Estimated by a model fitted to DFT

MgO (Fm-3m), Pt migration by the interstitial mechanism, rock-salt, charge 0 | estimated r2SCAN | migration barrier: 0.81 eV
alpha-Al2O3 (R-3c), Be on Al's site next to interstitial H | ML-HSE06 (remark: shallow levels aren't counted) | ε(+/0) − Ev: 0.63 eV
GeO2 (P42/mnm), interstitial Cd diffusion, rutile, charge state 0 | estimated r2SCAN | migration barrier: 0.37 eV
tetragonal SrTiO3, defect pair of a K dopant on a Ti site and a C dopant on a Ti site | ML-HSE06 (remark: shallow levels aren't counted) | ε(+/-) − Ev: 0.92 eV
wurtzite GaN, defect pair of a P dopant on a N site and a Cl dopant on a N site | surrogate HSE06 | Eb (neutral defects, positive if bound): 0.1 eV
molybdenite (MoS2) (P63/mmc), defect pair of a Cr interstitial defect and a Re dopant on a Mo site | estimated HSE06 (remark: shallow levels aren't counted) | ε(2+/+) − Ev: 0.43 eV
diamond-cubic Ge (Fd-3m), defect pair of a Fe interstitial defect and a C substitutional | ML-predicted HSE06 | Eb (neutral defects, positive if bound): 0.11 eV
HfO2 (Pca21), Ti on Hf's site next to interstitial Cr | surrogate HSE06 (remark: shallow levels aren't counted) | ε(-/2-) − Ev: 5.03 eV
zinc-blende GaAs (F-43m), Cu on Ga's site next to Re on Ga's site | ML-estimated HSE06 (remark: shallow levels aren't counted) | ε(-/2-) − Ev: 1.18 eV
quartz (SiO2) (P3221), defect pair of a Cu interstitial defect and a Ga dopant on an O site | ML-estimated HSE06 (remark: shallow levels aren't counted) | ε(2+/+) − Ev: 2.06 eV
SiC (P63mc), interstitial Mn diffusion, 4H, charge state +1 | estimated HSE06 | migration barrier: 3.42 eV
diamond cubic Si (Fd-3m), defect pair of a Cl interstitial defect and a Re substitutional | ML-estimated HSE06 | Eb (Re_Si (q = 0) + Cl_i (q = +1) → (Re_Si–Cl_i) (q = +1), positive if bound): 1.08 eV
GaSb (F-43m), Li migration by the vacancy mechanism, zinc-blende, on Ga's site, paired with a vacancy of Ga, charge -1 | estimated r2SCAN | migration barrier: 1.42 eV
BN (F-43m), defect pair of an In dopant on a B site and an As dopant on a N site | ML-estimated HSE06 | Eb (neutral defects, positive if bound): -0.79 eV
InGaZnO4 (P2/m), Ga on Zn's site next to Sb on Zn's site, an ordered alloy | ML-estimated HSE06 | Eb (neutral defects, positive if bound): -0.27 eV
w-AlN, defect pair of a Cr interstitial defect and a Mn dopant on an Al site | estimated HSE06 | Eb (Mn_Al (q = -1) + Cr_i (q = -1) → (Mn_Al–Cr_i) (q = -2), positive if bound): 0.7 eV